Estimates, from a fitted model

# ML-estimated C13 [GPa]; ML-estimated shear modulus [GPa]
Sb₀.₈₅P₀.₁₅ 28 22.8
TiB₀.₅₉₁Ga₁.₃₇₉ 69 92
YNi₂B₂N 140 89
AlS 11 21.3
Rb2BaO2 17 14.3
CeV₅Si₂Ge 69 84
Mn₀.₁₃Nb₁.₈₇ 140 36.9
TbPtMg 69 29.5
LiBi₄F₁₃ 32 23.8
Ti₃Ge 69 62
YbSc22Os8 59 37.8
FeW₂O₂F₁₀ 23 16.3
Mg₂Pd₃ 90 43.5
AlZn2 50 35.6
La₀.₉₉Ce₀.₀₁ 13 13.8
Cs6MgAl3PdF21 22 18.4